| formula | symmetry | method | VB1–VB2 splitting in the spin channel of the VBM [eV] |
|---|---|---|---|
| K2ScNpTe4 | No. 10 | ML-r2SCAN+rVV10 | 0.068 |